## AlScWOx glass (Al:Sc:W = 53:37:10)
ML-r2SCAN with HSE06's shift results
remark: a learned potential made the glass; this method failed a lab check
estimated Tauc bandgap Eg: 4.6 eV

## LaTaZrSiOx glass (La:Ta:Zr:Si = 38:31:19:12)
ML-r2SCAN with HSE06's shift results
remark: a learned potential made the glass; this method failed a lab check
estimated Tauc bandgap Eg: 5.1 eV

## Zr-Al-O-N glass (cation ratio Zr:Al = 54:46, N/(N+O) = 0.28)
ML-r2SCAN with HSE06's shift results
remark: a learned potential made the glass; this method failed a lab check
estimated Tauc bandgap Eg: 3.7 eV

## silicon barium oxide glass (Ba/(Si+Ba) = 0.2)
ML-r2SCAN with HSE06's shift results
remark: a learned potential made the glass; this method failed a lab check
estimated Tauc bandgap Eg: 6.4 eV